Estimated by a model fitted to DFT

surrogate HSE06 predicts that W substituting for Al next to a Cu interstitial in α-Al2O3 has a binding energy (positive if they attract) (between neutral defects) of 2.65 eV. ML-predicted HSE06 predicts that the 1NN complex of Cr at an interstitial site with Nb on the Hf sublattice in monoclinic HfO2 has an association energy for Nb_Hf(-1) + Cr_i(0) → Nb_Hf–Cr_i(-1) of 0.59 eV. surrogate HSE06 predicts that the O vacancy directly beside the Se-on-O substitution in bixbyite In2O3 has a binding energy (positive if they attract) (Se_O(+6) + v_O(+2) → Se_O–v_O(+8)) of -2.64 eV. estimated HSE06 predicts that the C_Zn-Ta_Zn pair in cubic ZnSe has a complex binding energy with E_F at mid-gap of 0.28 eV. estimated HSE06 predicts that the Y_Ti-Y_Ti complex in tetragonal SrTiO3 has a neutral binding energy of -0.05 eV. ML-predicted HSE06 gives Ru on Si's site next to Ti on C's site in 3C-SiC a charge-neutral pair binding energy of 0.92 eV. estimated HSE06 predicts that the nearest-neighbour configuration of a single Sc atom replacing Ge and substitutional Te on the O site in rutile GeO2 has a binding energy of the pair in charge state +5 of 3.06 eV. ML-predicted HSE06 predicts that I on N's site next to Zn on Al's site in wurtzite AlN (space group P63mc) has a pair binding energy (I_N(+2) + Zn_Al(0) → I_N–Zn_Al(+2)) of 0.96 eV. ML-predicted HSE06 gives Re on B's site next to interstitial Ni in zinc-blende BAs a binding energy at E_F = the valence band's top of 0.11 eV. ML-predicted HSE06 gives a single Lu atom replacing B adjacent to the Mg_B substitutional defect in bulk hexagonal BN a binding energy (positive if they attract) (Lu_B(0) + Mg_B(-1) → Lu_B–Mg_B(-1)) of 0.55 eV. ML-predicted HSE06 gives a N_i interstitial beside an extra, interstitial Li atom in wurtzite GaN a pair binding energy for a Fermi level at the conduction band's bottom of 1.4 eV. estimated HSE06 gives Na on Zn's site next to interstitial Cu in wurtzite ZnO a binding energy (positive if they attract) (Na_Zn(-1) + Cu_i(+1) → Na_Zn–Cu_i(0)) of 0.87 eV. estimated HSE06 predicts that Mn at a site normally held by Zr in the first coordination shell of Ge at a site normally held by Zr in monoclinic ZrO2 (space group P21/c) has a binding energy when E_F lies at the conduction band's bottom of -0.54 eV. estimated HSE06 predicts that the Mg_Ga-V_As complex in In0.5Ga0.5As, with In and Ga in alternate (001) planes (the real alloy is mostly random) has a binding energy, neutral complex from neutral partners of 1.35 eV. ML-predicted HSE06 gives the K_i-Li_i pair in diamond a complex binding energy, K_i(+1) + Li_i(0) → K_i–Li_i(+1) of 1.03 eV. estimated HSE06 gives interstitial H beside substitutional Zr on the Zn sublattice in InGaZnO4 (space group P2/m) (an ordered alloy) a binding energy (positive if they attract) (between neutral defects) of -0.34 eV. surrogate HSE06 predicts that the Zn_Y substitutional defect paired with one N atom in an interstitial position at nearest-neighbour distance in cubic Y2O3 (space group Ia-3) has a complex binding energy for total charge -3 of 0 eV. surrogate HSE06 predicts that Bi on Si's site next to a vacancy of Ge in SiGe, ordered as zinc blende (the real alloy is random) has a binding energy (positive if they attract) (Fermi level at mid-gap) of 1.93 eV. surrogate HSE06 predicts that substitutional lithium on the aluminum sublattice paired with an extra, interstitial iron atom in rhombohedral LaAlO3 (space group R-3c) has a complex binding energy with E_F at mid-gap of 0.94 eV. estimated HSE06 predicts that one Bi atom in place of a host Ge atom and Se at a site normally held by Ge on neighbouring sites in diamond-cubic Ge has a binding energy of the complex formed via Bi_Ge(+1) + Se_Ge(+2) + e⁻ → Bi_Ge–Se_Ge(+2) of 0.06 eV. ML-predicted HSE06 gives Cd on Cu's site next to Mg on Cu's site in Cu2O (space group Pn-3m) a pair binding energy for a Fermi level at mid-gap of -0.16 eV. ML-predicted HSE06 predicts that the C_i defect directly beside one N atom in place of a host As atom in zinc-blende GaAs (space group F-43m) has a binding energy (positive if they attract) (between neutral defects) of 1.25 eV. ML-predicted HSE06 predicts that the Sc_W-Te_Se complex in 2H-WSe2 has a neutral binding energy of 0.29 eV. ML-predicted HSE06 predicts that the Zn_W-Li_i pair in 2H-WS2 has a charge-conserving binding energy for Zn_W(-1) + Li_i(+1) → Zn_W–Li_i(0) of 0.75 eV. ML-HSE06 predicts that a nearest-neighbor pair of Mn substituting for Mo and an Ag atom occupying a Mo site in 2H-MoS2 (space group P63/mmc) has a neutral binding energy of 0.7 eV. ML-HSE06 predicts that a nearest-neighbor pair of a nickel atom at an interstitial site and a Ta_Ga substitution in β-Ga2O3 has a binding energy associated with Ta_Ga(+2) + Ni_i(+1) → Ta_Ga–Ni_i(+3) of -0.96 eV. ML-estimated HSE06 predicts that the Mg_Ti substitutional defect next to Re on the Ti sublattice in anatase TiO2 has a binding energy associated with Mg_Ti(-2) + Re_Ti(+2) → Mg_Ti–Re_Ti(0) of 0.51 eV. surrogate HSE06 predicts that the N_i-Na_i complex in quartz (SiO2) (space group P3221) has a binding energy of the neutral pair of 5.21 eV. ML-HSE06 predicts that a nearest-neighbor pair of interstitial O and an extra, interstitial Mn atom in silicon has a binding energy in the neutral charge state of 0.65 eV. ML-HSE06 predicts that La at a site normally held by Si with the Co interstitial as its nearest neighbour in zircon, ZrSiO4 has a binding energy associated with La_Si(0) + Co_i(+2) → La_Si–Co_i(+2) of 1.22 eV. estimated HSE06 gives the Na_i defect with an interstitial Mn atom as its nearest neighbour in zinc-blende AlAs a binding energy associated with Mn_i(+2) + Na_i(+1) → Mn_i–Na_i(+3) of -0.58 eV. ML-HSE06 predicts that the Zn-on-Hf substitution directly beside the V_Zr defect in HfZrO4 (space group Pc) (an ordered alloy) has a pair binding energy for a Fermi level at the host's own trapped hole's level of 1.29 eV.